Surrogate-model predictions

## sapphire (Al2O3), F on O's site next to interstitial O
ML-HSE06 results
fixed-charge binding energy (q = -1): 2.13 eV